Estimates, from a fitted model

ML-estimated formation enthalpy [eV/atom]:
Si3Ir5: -0.56
Cu4Pb: 0.07
Co2CuW3S10: -0.64
Sr2PbPd3O6 (space group Fmmm, no. 69): -1.58
SnI1.5Cl0.5: -0.65
Fe2GaP12 (space group C2/c, no. 15): -0.33
Hf3ClF15: -3.34
Ce3Si4: -0.76
Na3Cd2: -0.06
Ni2TmIn: -0.47
SnAs2O7 (space group P2_1/c, no. 14): -1.56
MoCu5: 0.12
Tm2CO4: -3.18
IrPd1.28Zn1.72: -0.37
CuIrF6 (space group R-3m, no. 166): -1.62
KLiZn2O3 (space group P4_2/mnm, no. 136): -1.81
SmSBr (space group P4/nmm, no. 129): -2.32
OsS1.95O0.05: -0.51
Li0.3In1.7: -0.13
H2S2O3 (space group P21/c): -0.87
CeIn2: -0.57
Eu5Ge3: -0.81
Br3H2K: -1.01
Gd0.06Y0.94Cl2.9: -2.64